Machine-learning estimates (not calculations).

| formula | theory | remark | ΔV_th [V] |
|---|---|---|---|
| amorphous SiO2/HfO2 with a mixed-oxide dipole layer (75% La, 25% Sr) | ML-r2SCAN meta-GGA | a learned potential made the glass; this method failed a lab check; the HfO2 is largely crystalline | -0.815 |